Predictions of a model fitted to DFT for known or invented materials:

Pt7Ga (Pbcn) by ML-PBEsol with spin–orbit coupling => phonon-limited resistivity at 300 K 35.5 μΩ cm
ScCu/SiGe(110) by ML-r2SCAN with HSE06 band edges (remark: this method failed a lab check) => electron barrier 0.47 eV
interface of β-Y2O3 with β-(AlxGa1−x)2O3 (x = 0.375) on a (−201) β-Al0.75Ga1.25O3 substrate by an ML model of a dielectric-dependent hybrid with spin–orbit coupling (remark: this method failed a lab check) => electron barrier from the first layer into the second -1.10 eV
AgMg2AlTe4 (I-42m), Ag-on-Mg antisite defect (Ag_Mg) by ML-r2SCAN+rVV10 with HSE06 band edges (remark: further charges may be stable) => transition level above valence band (0/-1) 0.58 eV